Calculated results with some random noise added

formula	symmetry	system	theory	complex binding energy, La_Hf(-1) + Y_Hf(-1) → La_Hf–Y_Hf(-2) [eV]
HfO2	Pca21	La_Hf-Y_Hf pair	approximate HSE06	-0.11